Estimates, from a fitted model

Each compound, then its ML-estimated bandgap [eV]
AgIn0.4Al0.6Se2: 1.99
La2S2.37Se0.63: 2.56
Ga1.73Sb0.27Te0.15: 0.73
GaCr3O6: 3.23
Ga1 In3 S3 Se1 Si1: 1.82
AgGa0.06Al0.94O2: 3.19
Ca1.98Na0.02MnGaO5: 2.00
Rb0.4Na0.6PrTe2 (R-3m, no. 166): 2.02
EuEr0.6Dy0.4CuS3: 1.73
Al2 As2 Eu1: 0.76
RbEuGeS4 (P21): 1.72
Cs3Sb0.67Bi1.33Cl9: 2.86
Co0.8Ni0.2Cr2O4 (Fd-3m, no. 227): 2.73
Ge0.8Zr0.2O2: 4.95
LiLaGeS4: 3.18
Gd1.6Tm0.4FeCrO6: 1.92
Au4 K2 S4 Zn1: 2.54
Cu0.59Sn0.575Ge0.4158Si0.0042Se2: 1.07
Rb3P: 0.87
Al1 Cu1 Se4 Sn1 (I-4, no. 82): 1.46
Cl1 Ho1 O2 Sr1: 5.58
BaMo0.72W0.28O4 (I4_1/a, no. 88): 4.30
La3 Rb9 Sb2 Se12: 2.14
Cs2Na0.2Ag0.8VCl6: 2.32
As2 Mg1 Sn1: 1.11
Nb2 Pt1 S4 Se2: 0.78
As4 Ba4 Pt3 Se16: 1.36
Nd3Si6N11: 3.89
SiC0.92N0.08: 2.76
Bi1 O8 P2 Yb1: 3.50
Ag3 Ga10 Ho1 Te18: 0.99
Pr2FeCo0.02Cr0.98O6: 1.82